Estimated by a model fitted to DFT

Cu(111) [Fm3̄m]/Gd₃NbO₇(111) [Cmcm] junction by ML-estimated r2SCAN+rVV10 (remark: this method failed a lab check: work of separation) -> work of separation per unit area 1.09 J/m^2
CaMg₂Sb₂(101̄1) [P3̄m1]/SrMg₂Sb₂(101̄1) [P3̄m1] junction by ML-estimated r2SCAN+rVV10 -> work of separation per unit area 1.1 J/m^2
WSe₂(0001) [P6₃/mmc]/SiO₂(101̄0) [P3₂21] junction by ML-estimated r2SCAN+rVV10 -> work of separation per unit area 0.37 J/m^2
Hf₂Te(100) [C2/m]/BaMoO₄(101) [I4₁/a] junction by ML-estimated r2SCAN+rVV10 (remark: this method failed a lab check: work of separation) -> work of separation per unit area 1.07 J/m^2
YH₂(110) [Fm3̄m]/ZrSiSe(001) [P4/nmm] junction by ML-estimated r2SCAN+rVV10 -> work of separation per unit area 1.31 J/m^2
ZrGe(110) [Pnma]/SnO(001) [P4/nmm] junction by ML-estimated r2SCAN+rVV10 (remark: this method failed a lab check: work of separation) -> work of separation per unit area 0.77 J/m^2
Tl(0001) on MgGa2O4(001) (spinel structure) by ML-estimated r2SCAN+rVV10 (remark: this method failed a lab check: a work of adhesion's change between two substrates) -> interface separation energy 0.52 J/m^2
TiW(100) [Fd3̄m] [bcc (100)]/Ga(001) [Cmce] junction by ML-estimated r2SCAN+rVV10 -> work of separation per unit area 3.53 J/m^2
AuSn(0001) [P6₃/mmc]/SrSn(010) [Cmcm] junction by ML-estimated r2SCAN+rVV10 -> work of separation per unit area 1.81 J/m^2
P6/mmm AlB2(0001) on R-3c LaAlO3(0001) by ML-estimated r2SCAN+rVV10 (remark: this method failed a lab check: work of separation) -> work of separation per unit area 0.91 J/m^2
Cr₂AlC(0001) [P6₃/mmc]/Nb₃Ge(100) [Pm3̄n] junction by ML-estimated r2SCAN+rVV10 -> work of separation per unit area 4.54 J/m^2
CuZn(110) on NbSi₂(112̄1) by ML-estimated r2SCAN+rVV10 (remark: this method has passed no lab check, and failed one on pairs that react) -> interface separation energy 2.81 J/m^2
Ru(0001) [P6₃/mmc]/Ge₂As₂Te₅(0001) [P3̄m1] junction by ML-estimated r2SCAN+rVV10 (remark: this method failed a lab check: work of separation) -> work of separation per unit area 1.98 J/m^2
P6322 Ni3N(0001) on P63/mmc Lu(0001) by ML-estimated r2SCAN+rVV10 -> work of separation per unit area 5.51 J/m^2
Zr(101̄1) [P6₃/mmc]/MgBr₂(0001) [P3̄m1] junction by ML-estimated r2SCAN+rVV10 (remark: this method failed a lab check: work of separation) -> work of separation per unit area 0.49 J/m^2
CoSn₂(100) [I4/mcm]/WC(101̄1) [P6̄m2] junction by ML-estimated r2SCAN+rVV10 -> work of separation per unit area 2.6 J/m^2
ScGe₂(010) [Cmcm]/PrN(100) [Fm3̄m] junction by ML-estimated r2SCAN+rVV10 (remark: this method failed a lab check: work of separation) -> work of separation per unit area 2.25 J/m^2
RbTbSe₂(0001) [R3̄m]/Ho₂O₂Se(0001) [P3̄m1] junction by ML-estimated r2SCAN+rVV10 -> work of separation per unit area 0.17 J/m^2
Pd(111) on GaN(101̄0) by ML-estimated r2SCAN+rVV10 (remark: this method failed its lab check) -> interface separation energy 2.37 J/m^2
Bi(0001) [R3̄m]/TiGa₃(101) [I4/mmm] junction by ML-estimated r2SCAN+rVV10 -> work of separation per unit area 1.04 J/m^2
PtTe(0001) [R3̄m]/NbN(101̄0) [P6̄m2] junction by ML-estimated r2SCAN+rVV10 -> work of separation per unit area 0.51 J/m^2
WN(101̄0) [P6̄m2]/ZrSe₃(101) [P2₁/m] junction by ML-estimated r2SCAN+rVV10 (remark: this method failed a lab check: work of separation) -> work of separation per unit area 0.47 J/m^2
La(111) on LaScO₃(010) by ML-estimated r2SCAN+rVV10 (remark: this method failed a lab check: a work of adhesion's change between two substrates) -> interface separation energy 2.07 J/m^2
NiSi(011) [Pnma]/MoP₂(010) [Cmc2₁] junction by ML-estimated r2SCAN+rVV10 -> work of separation per unit area 2.84 J/m^2
Sm₂O₂Se(011̄1) [P3̄m1]/CdTe(110) [F4̄3m] junction by ML-estimated r2SCAN+rVV10 -> work of separation per unit area 0.4 J/m^2
Ccce AuSn4(110) on Cmcm NiB(010) by ML-estimated r2SCAN+rVV10 -> work of separation per unit area 1.9 J/m^2
C(110) [Fd3̄m]/Si₂N₂O(110) [Cmc2₁] junction by ML-estimated r2SCAN+rVV10 -> work of separation per unit area 2.68 J/m^2
SrZn₂As₂(101̄1) [P3̄m1]/MgI₂(011̄1) [P3̄m1] junction by ML-estimated r2SCAN+rVV10 -> work of separation per unit area 0.51 J/m^2
TiAl(101) [P4/mmm]/PdCoO₂(0001) [R3̄m] junction by ML-estimated r2SCAN+rVV10 -> work of separation per unit area 6.16 J/m^2
I4/mmm In(001) on C2/c Pd5B2(201) by ML-estimated r2SCAN+rVV10 -> work of separation per unit area 2.75 J/m^2
Pm-3m RuAl(110) on P-3m1 PtSe2(0001) by ML-estimated r2SCAN+rVV10 -> work of separation per unit area 1.51 J/m^2
NdS₂(010) [P2₁/c]/BN(100) [F4̄3m] junction by ML-estimated r2SCAN+rVV10 -> work of separation per unit area 1.36 J/m^2